* ThTe (111) [Pm-3m]/PtS2 (0001) [P-3m1] interface: ML-r2SCAN+rVV10 (remark: this method failed a lab check) ideal work of separation (W_sep) 2.47 J/m2
* cubic Mg3Ti2Al in Fd-3m: ML-r2SCAN bulk modulus B0 66 GPa
* Ti in P63/mmc, dilute Se solute: ML-r2SCAN ΔH_sol (elemental solute reference) -1.10 eV
* a-Ge0.42Y0.32Hf0.16Si0.1Ox: ML-r2SCAN (remark: a learned potential made the glass) static dielectric constant 12.3
* rhombohedral Ba4SrHf5O15 in R-3m, (11-20) slab: ML-r2SCAN surface energy σ 1.43 J/m2
* Tl2SBr2Cl4 in I4/m: ML-r2SCAN+rVV10 electron band mass 0.64 m_e
* CuZn (110)–KCl (001) interface: ML-r2SCAN+rVV10 (remark: this method failed a lab check) separation work 0.29 J/m2
* crystalline Al3Mo deposited on amorphous ZrO2, with 4.5 interfacial O atoms per nm²: ML-r2SCAN (remark: a learned potential made the glass) unrelaxed Wad 2.68 J/m2
* trigonal NaCa2Be2Sn3IrPt7 in P3m1: ML-r2SCAN plasma frequency 4.43 eV
* monoclinic Ti6NbAl3 in P21/m, (10-1) slab: ML-r2SCAN surface energy σ 2.05 J/m2
* a-Al–Zr–B (40 at.% Al, 15 at.% Zr and 45 at.% B): ML-r2SCAN (remark: a learned potential made the glass; the modulus is about 15% above a fully relaxed glass's) Young's modulus 165 GPa
* a-Al-Mg-Sc-O-N (cation ratio Al:Mg:Sc = 51:38:11, N/(N+O) = 0.19): ML-r2SCAN (remark: a learned potential made the glass) E_form -2.66 eV atom⁻¹